These calculated values have been blurred a little, so none is exact

Calculations on the F_O-V_O pair in ZrSiO4 (I41/amd) with approximate HSE06 (remark: the host may rearrange around F_O(-1)) yield a binding energy (positive if they attract) (F_O(-1) + v_O(0) → F_O–v_O(-1)) of 0.43 eV. Calculations on the In_Ga substitutional defect and one Hf atom in place of a host Ga atom side by side in beta-Ga2O3 (C2/m) with approximate HSE06 yield a binding energy for all-neutral constituents of 0.11 eV.